Within ML-r²SCAN with HSE06 band edges, a hydrogen interstitial (H$_{i}$) in TiSnO$_{4}$ in I4$_{1}$md, tetragonal (remark: further charges may be stable) is found to have a (1+/0) level relative to the valence band maximum of 3.2 eV.
Within ML-r²SCAN with HSE06 band edges, a silicon-site vacancy (V$_{Si}$) in Ag$_{5}$Pr$_{4}$Si$_{4}$S$_{16}$F in I-4, tetragonal (remark: further charges may be stable; 4f levels left out) is found to have a (1+/0) level relative to the valence band maximum of 0.7 eV.
Within ML-r²SCAN+rVV10 with HSE06 band edges, a germanium-on-selenium antisite (Ge$_{Se}$) in MgGe$_{2}$Se$_{5}$ in Cmcm, orthorhombic (remark: further charges may be stable) is found to have a (1+/0) level relative to the valence band maximum of 0.7 eV.
Within ML-DD-RSH-CAM, a molybdenum substitutional on vanadium (Mo$_{V}$) in Zn$_{2}$VN$_{3}$ in Cmc2$_{1}$, orthorhombic (remark: further charges may be stable) is found to have a (1+/0) level relative to the valence band maximum of 2.2 eV.
Within ML-hybrid DFT (HSE06), the oxygen self-interstitial (O$_{i}$) in SrZn(CO$_{3}$)$_{2}$ in Pmc2$_{1}$, orthorhombic (remark: further charges may be stable) is found to have a (1+/0) level relative to the valence band maximum of 0.5 eV.
Within ML-DD-RSH-CAM, Si on Al's site in RuAl2 in Fddd (remark: further charges may be stable) is found to have a (1+/0) level relative to the valence band maximum of 0.5 eV.
The fluorine self-interstitial (F$_{i}$) in VOF$_{3}$ in P2$_{1}$/c, monoclinic was studied in ML-r²SCAN+rVV10 with HSE06 band edges (remark: further charges may be stable), where its (1+/0) level relative to the valence band maximum equals 2.5 eV.
Within ML-DD-RSH-CAM, the N_O defect in monoclinic TiAlScSrO6 in Pc, No. 7 (remark: further charges may be stable) is found to have a (1+/0) level relative to the valence band maximum of 2.5 eV.
A bromine substitutional on selenium (Br$_{Se}$) in PbSe in Fm-3m, cubic was studied in ML-hybrid DFT (HSE06) (remark: further charges may be stable), where its (1+/0) level relative to the valence band maximum equals 0.7 eV.
Within ML-r²SCAN with HSE06 band edges, interstitial O in Ra2RhNbO6 in Fm-3m (remark: further charges may be stable) is found to have a (1+/0) level relative to the valence band maximum of 0.6 eV.
Within ML-r²SCAN with HSE06 band edges, a chlorine substitutional on fluorine (Cl$_{F}$) in β-AlF$_{3}$ (remark: further charges may be stable) is found to have a (1+/0) level relative to the valence band maximum of 2.3 eV.
Within ML-r²SCAN with HSE06 band edges, S vacancy in MgBeS2 in I-42d (remark: further charges may be stable) is found to have a (1+/0) level relative to the valence band maximum of 2.5 eV.